Surrogate-model predictions

With surrogate HSE, we obtain for the Sn–Mo complex (Sn$_\text{In}$–Mo$_\text{In}$) in InP a binding energy (positive if they attract) (between neutral defects) of 0.3 eV.